Output of a DFT surrogate for materials that may not exist:

When a Cl atom occupying an O lattice site (ClO) in SrSiO3 (strontium metasilicate) [C2/c] (at the allowed chemical potentials that minimize its formation energy) is calculated with ML-r2SCAN with HSE06 band edges (remark: further charges may be stable), the defect formation energy at mid-gap is 1.49 eV.

We ran ML-r2SCAN with HSE06 band edges on a vacancy on the Ge sublattice (VGe) in BeGeNP [Cc] (at the allowed chemical potentials that minimize its formation energy) (remark: further charges may be stable) and found that its defect formation energy at mid-gap is 3.58 eV.

We ran ML-r2SCAN+rVV10 with HSE06 band edges on a F atom occupying a Te lattice site (FTe) in ordered Mg0.2Cd0.8Te [I-4m2] (at the allowed chemical potentials that minimize its formation energy) (remark: further charges may be stable) and found that its defect formation energy at mid-gap is 1.79 eV.

We ran ML-r2SCAN+rVV10 with HSE06 band edges on a vacancy on the S sublattice (VS) in ordered LiGa0.5Al0.5S2 [I-4] (at the allowed chemical potentials that minimize its formation energy) (remark: further charges may be stable) and found that its defect formation energy at mid-gap is 2.07 eV.

We ran ML-r2SCAN with HSE06 band edges on O vacancy in Ba3Sc2UO9 [P-3m1] (in the growth that favours it most) (remark: further charges may be stable) and found that its defect formation energy at mid-gap is -0.63 eV.

When an interstitial Y atom (Y_i) in CuMg2AlTe4 [I-4] is calculated with an ML model of the study of a defect (r2SCAN+rVV10, against HSE06's band edges) (remark: further charges may be stable), the mid-gap defect formation energy in the most favourable chemical-potential limit is 3.53 eV.

We ran ML-r2SCAN with HSE06 band edges on a Li atom occupying a Ca lattice site (LiCa) in Ca2Hf7O16 [R-3] (at the allowed chemical potentials that minimize its formation energy) (remark: further charges may be stable) and found that its defect formation energy at mid-gap is 0.05 eV.

When Ba on Se's site in LiBaCdInSe4 [I-4] (in the growth that favours it most) is calculated with ML-r2SCAN+rVV10 with HSE06 band edges (remark: further charges may be stable), the defect formation energy at mid-gap is 2.77 eV.

We ran ML-r2SCAN with HSE06 band edges on an interstitial H atom (H_i) in KZr2N3 [P-3m1] (at the allowed chemical potentials that minimize its formation energy) (remark: further charges may be stable) and found that its defect formation energy at mid-gap is 0.74 eV.

We ran ML-r2SCAN+rVV10 with HSE06 band edges on a Mg atom occupying an In lattice site (MgIn) in ordered InAs0.75P0.25 [Pmm2] (at the allowed chemical potentials that minimize its formation energy) (remark: further charges may be stable) and found that its defect formation energy at mid-gap is 0.62 eV.

We ran ML-r2SCAN with HSE06 band edges on a vacancy on the Dy sublattice (VDy) in DyNiSb [F-43m] (at the allowed chemical potentials that minimize its formation energy) (remark: further charges may be stable) and found that its defect formation energy at mid-gap is 1.88 eV.

When N on the Ga site (NGa) in YGa3N4 [Cm] (at the allowed chemical potentials that minimize its formation energy) is calculated with ML-r2SCAN with HSE06 band edges (remark: further charges may be stable), the defect formation energy at mid-gap is 5.49 eV.